Machine-learning estimates, not calculations

Calculations on Li at a site normally held by Hf next to Be occupying one Hf site in monoclinic HfO2 with ML-HSE06 yield an energy released by the reaction Be_Hf(0) + Li_Hf(-1) → Be_Hf–Li_Hf(-1) of 1.67 eV.